Surrogate-model predictions

c-elemental silicon, defect pair of a Li interstitial and a vanadium interstitial | estimated HSE06 | binding energy (positive if they attract) (Li_i(+1) + vanadium_i(0) + e⁻ → Li_i–vanadium_i(0)): 0.65 eV
hafnium dioxide (HfO2) (space group No. 29), Cd(Hf)–Sc(Hf) complex | ML-predicted HSE06 | binding energy (positive if they attract) (Cd_Hf(0) + Sc_Hf(-1) → Cd_Hf–Sc_Hf(-1)): 0.5 eV
ZB gallium(III) arsenide, Ga(As)–Ni(Ga) complex | ML-estimated HSE06 (remark: shallow levels aren't counted) | transition level above valence band (0/-1): 0.5 eV
3C-carborundum, Be(Si)–O(Si) complex | estimated HSE06 | binding energy (positive if they attract) (Be_Si(-1) + O_Si(+1) → Be_Si–O_Si(0)): 1.98 eV